Estimated by a model fitted to DFT

We ran ML-predicted DFT-HSE06 on a complex of Ga-site Hf and Ga-site Zn in wurtzite GaN and found that its binding energy (positive if they attract) (Fermi level at the valence band's top) is 0.23 eV.
We ran ML-DFT-HSE06 on K on Zn's site next to Re on Zn's site in InGaZnO4 in P2/m (an ordered alloy) (remark: shallow levels aren't counted) and found that its transition level above valence band (+2/+1) is 1.98 eV.